Surrogate-model predictions

Calculations on I4/mmm Ca4Sb2O(001) on P4/nmm AgLaOS(001) with ML-r2SCAN+rVV10 yield an interfacial work of separation of 1.38 J/m². With ML-r2SCAN+rVV10, we obtain for SnS(100) (Pnma) on a BaAl2O4(0001) (P6_322) substrate an interfacial work of separation of 0.62 J/m².